Task: estimate the ML-r2SCAN meta-GGA result for monoclinic Ca3Al2Ge4 (C2/m).
Answer: absorption of a small sphere in water (400 to 700 nm) 8.85 μm²/μm³